Approximate values from a learned model (not calculations):

| formula | space group | case | method | remark | result |
|---|---|---|---|---|---|
| GaAl6Sb7 | R3 | interstitial H | an ML model of the study of a defect (r2SCAN+rVV10, against HSE06's band edges) | further charges may be stable | ΔE_f of the defect at midgap under optimal growth conditions for its formation 1.58 eV |
| K2PdBi2 | Cmcm | - | ML-r²SCAN | - | orientation-averaged linear expansion coefficient α(300 K) 27.9 ppm/K |
| CrPuO4(OH)2 | P-1 | - | ML-r²SCAN | - | effective mass of holes 2.32 m_0 |
| Bi2TeS2 | P321 | neutral Te vacancy, Te-rich | ML-r²SCAN | - | formation energy E_f 1.84 eV |
| amorphous Si14As9Sb6Ge71 | - | - | ML-r²SCAN | a learned potential made the glass | DC dielectric constant 21.9 |
| yttrium gallium garnet (Y3Ga5O12) | - | O_i center | ML-HSE06 | further charges may be stable | charge-state transition level (0/+) referenced to the VBM 1.10 eV |
| CoSnTa2O8 | P-42_1m | - | ML-r2SCAN+U | without LO-TO splitting | highest-frequency Γ mode without LO–TO splitting 865 1/cm |
| IrP3 | Im-3 | C_P center, in the growth that favours it most | ML-r2SCAN with HSE06 band edges | further charges may be stable | formation energy (E_F = E_g/2) 2.33 eV |
| LiSr2AlSb2Se | P2/m | V_Se× center, Se-rich | ML-r²SCAN | - | formation energy E_f 5.09 eV |
| Si0.75Ge0.25/Si0.34375Ge0.65625 on GaAs(001) | - | - | ML-HSE06 with spin–orbit coupling | this method failed a lab check | valence band lineup (first layer measured from the second layer) -0.22 eV |
| Si0.16Sb0.19Te0.48S0.17 glass | - | - | ML-r2SCAN+D3 | a learned potential made the glass | ΔE_form -0.14 eV per atom |
| amorphous Ge33Sb12Ga9Se27Te19 | - | - | an ML model of a learned potential | - | ρ 5.13 g/cc |